Within ML-HSE06 with spin–orbit coupling, the interface of InAs with In0.125Ga0.875As0.25P0.75 on a (001) InP substrate (remark: this method failed a lab check) is found to have a conduction band offset (second layer relative to the first layer) of 0.61 eV. Within ML-HSE06 with spin–orbit coupling, the interface of In0.4375Ga0.5625As0.0625P0.9375 with Al0.625Ga0.375As0.5625P0.4375 on a (001) Al0.875Ga0.125As substrate (remark: this method failed a lab check) is found to have a conduction band offset (second layer relative to the first layer) of -0.05 eV.